The following values are all machine-learning estimates of the named functional's results, rather than calculations or measurements. Some random noise has been added.

Note that the ML-estimated HSE06 sequential binding energy (energy with which the preformed neutral cluster holds one further neutral interstitial) for Ni at an interstitial site trapped by the Sn2V complex in Si is 2.3 eV.
The ML-estimated r2SCAN data give the segregation energy (best interface site versus semiconductor bulk, negative values favour pile-up) for a substitutional Sn atom at the interface that Ge(110) forms with Zr3Si2 (remark: an idealized interface) as -0.5 eV.
Based on ML-estimated HSE06, the capture energy (drop in energy on adding one neutral interstitial to the neutral cluster) for the Nb_i defect attached to a cluster of two Be substituted next to a vacancy in Si is estimated at 2.0 eV.
When α-MoB-type WB(112) covered first with Cl impurities at 1.0e15 cm⁻² and then with RuAl(110) (remark: not checked against measurements) is treated with ML-estimated r2SCAN, the work of separation (relaxed separated slabs minus the joined interface, per unit area, with the impurity on its preferred side) is 0.3 J/m2.
In the case of the S_Si substitutional defect at the interface between Nb3Rh (relaxed from COD 1538197) and Si(001) (remark: an idealized interface), the dopant segregation energy (positive if the dopant prefers the semiconductor interior to every interface site) from ML-estimated r2SCAN is -2.1 eV.
If you need the binding energy (drop in energy from two distant neutral defects to one neutral pair) for an extra F atom between lattice sites with S at an interstitial site as its nearest neighbour in GaN (P63mc), ML-estimated HSE06 gives 1.9 eV.
